Calculated results with some random noise added

1. 4H-silicon carbide (No. 186), pair made of a F-on-C substitution and a vanadium-on-Si substitution: approximate HSE06 hybrid DFT complex binding energy (F_C• + vanadium_Si• -> (F_C-vanadium_Si)••, isolated defects minus complex) 1.32 eV
2. monoclinic hafnium oxide, pair made of a Nb-on-Hf substitution and the O self-interstitial: approximate HSE06 hybrid DFT complex binding energy (Nb_Hf× + O_i′′ -> (Nb_Hf-O_i)′′, isolated defects minus complex) 0.32 eV